Estimates, from a fitted model

For each compound: ML-estimated band gap [electronvolts]; ML-estimated formation enthalpy [eV/atom]; ML-estimated fusion temperature [K]; ML-estimated atomic volume Ω [Å³]
RbAg3Se0.8Te1.2, 0.81 -0.47 1052 27
Gd0.07Ce0.93Ir4Al2Ge4 (I-42m), 0.31 -0.74 1760 17.0
InCuS0.31Se1.69, 1.00 -0.52 1182 24
AgSbPbSe3, 0.76 -0.31 871 26
Si0.046Ge0.945Sn0.0036In0.0054, 0.71 -0.01 937 23
Mg0.53Mn0.47GeS2, 1.81 -0.84 1084 21
K2Ga2SiTe6, 1.56 -0.65 873 34
Ga1.77Sb0.23Se0.15, 0.77 -0.14 619 22